All values below are estimates from a machine-learned model of what the named method would give, not calculations or measurements. Some random noise has been added.

In this work, the pair binding strength (energy by which the neutral pair lies below its separate neutral constituents) for one Sb atom in place of a host Mo atom as a nearest neighbour of an empty Se lattice site in ML MoSe₂ at the estimated HSE06 level is 2.7 eV.
Here the complex binding energy (neutral defects, energy released on pairing) for a complex of the Cu interstitial and a N dopant on a Se site in 2H-WSe2 is given by estimated HSE06 as about 2.09 eV.
Question: For the F–Ta complex (Fᵢ–Ta(Ti)) in antiferrodistortive SrTiO₃, what is the complex binding energy for neutral defects (> 0 is attractive) in estimated HSE06? Answer: 4.0 eV.
If estimated HSE06 is used for the complex formed by an interstitial W atom and Bi substituting for O in monoclinic hafnium(IV) oxide (P21/c, #14), the resulting association energy (neutral pair from neutral constituents, energy cost of separating the pair) is 2.3 eV.
For the Ca-Ti pair ($\mathrm{Ca_{Hf}}$–$\mathrm{Ti_{i}}$) in HfZrO$_4$ (hafnium zirconium oxide) (Pc, #7, alloy in an ordered configuration), the estimated HSE06 E$_b$ for neutral defects (positive if bound) is 6.4 eV.
The entry for the H-Cr pair (H_i–Cr_Ti) in rutile TiO2 (#136) records the estimated HSE06 binding energy of the complex (> 0 is attractive) for neutral defects as 2.85 eV.
As for a nearest-neighbor Au_Zr–Li_i pair in baddeleyite (ZrO2), the E_bind for neutral pair from neutral constituents (energy released on pairing) with estimated HSE06 comes out at 4.19 eV.
Method: estimated HSE06; property: Eb (neutral defects, > 0 is attractive); structure: the vacancy–bromine complex (VGe–BrO) in tetragonal GeO2; value: 8.45 eV.
For reference, the estimated HSE06 binding energy (neutral pair relative to its separate neutral parts, positive if bound) for the Ti-on-W substitution and an adsorbed Na atom in adjacent positions in the ML WS₂ lattice is 2.44 eV.
In the estimated HSE06 description of C on O's site next to interstitial Sc in wurtzite BeO (P63mc), the E_bind for neutral defects (energy released on pairing) is 6.39 eV.
If estimated HSE06 is used for a cadmium–sodium defect pair (Cd_Al–Na_i) in B3 aluminum arsenide, the resulting pairing energy (energy cost of separating the pair) for neutral pair from neutral constituents is 2.53 eV.
The estimated HSE06 result for the pairing energy for neutral pair from neutral constituents (> 0 is attractive) of a Ru atom occupying a Ga lattice site neighboring a Bi atom occupying an As lattice site in cubic GaAs is about 0.2 eV.
The estimated HSE06 functional places the pair binding energy for neutral pair from neutral constituents (positive means attraction) for Re on Sr's site next to interstitial Mn in tetragonal SrTiO3 (I4/mcm) at 4.1 eV.
